At the ML-r²SCAN with hybrid band edges level, P0.7Zr0.3O2.35/4H-SiC (remark: a learned potential made the glass; this method failed a lab check) shows an electron barrier height of 3.1 eV. According to ML-r²SCAN with hybrid band edges, Ti0.9Sn0.1O1.6/Ge (remark: a learned potential made the glass; this method failed a lab check) has an electron barrier height of 1.1 eV.